Estimates only: a machine-learned model predicted what each named method would give, and no value below is a calculation or measurement. Some random noise has been added.

With exchange and correlation described by surrogate r²SCAN+rVV10, the relaxed separation work (lower of the values for leaving the impurity on the film or on the substrate) for K(110) in contact with Ti-terminated Ti₂AlN(0001) (211 MAX type) across an interface containing 9.6e14 atoms/cm² of B (remark: this method has passed no lab check, and failed one on pairs that react) is 1.5 J m⁻².
If surrogate HSE is used for a monovacancy with one Mg and one Te substituted in its first shell in diamond-cubic Ge (Fd-3m) (remark: all defects neutral), the resulting total binding energy is about 4.4 eV.
Estimated interface segregation energy (referenced to the dopant inside the semiconductor, negative if the best interface site attracts it) for one Cr atom in an interstitial position at the interface of SiGe(001) with an overlayer of Ag (fcc) (remark: an idealized interface) (surrogate r²SCAN): -0.4 eV.
For the TiN(001)/ZrO₂(210) (polar orthorhombic hafnia structure) boundary decorated with S at a dose of 1.1e15 cm^-2 (remark: not checked against measurements), surrogate r²SCAN gives the work of separation (relaxed separated slabs minus the joined interface, per unit area, with the impurity on its preferred side) as 0.18 J m⁻².
The surrogate r²SCAN segregation energy (dopant energy at the best interface site minus that inside the semiconductor) for Te occupying one Ge site at the plane of contact between C₄₉-TiSi₂ (C49) and Ge(001) (remark: an idealized interface) is about -3.5 eV.
For the minimum segregation energy (interface minus semiconductor interior, at the most favourable site) for the Al interstitial located at the Si(110)/GdSi₂ boundary (remark: an idealized interface), the surrogate r²SCAN value is -2.5 eV.
Note on the Bi_C–Ruᵢ pair in cubic diamond (carbon): complex binding energy for neutral defects (energy cost of separating the pair) with surrogate HSE is about 0.3 eV.
We report the surrogate r²SCAN dopant segregation energy (positive if the dopant prefers the semiconductor interior to every interface site) for substitutional S located at the Si(110)/Yb boundary (remark: an idealized interface) as about -2.8 eV.
Question: For a complex of an Ag interstitial and a Si vacancy in zircon (ZrSiO4), what is the association energy (neutral pair from neutral constituents, > 0 is attractive) in surrogate HSE? Answer: about 8.9 eV.
Checked the surrogate r²SCAN segregation energy (energy change on moving the dopant from inside the semiconductor to its most stable interface site) for the NiGa (CsCl type)/SiGe(001) heterointerface hosting Ga on a host lattice site (remark: an idealized interface) and got about -0.87 eV.
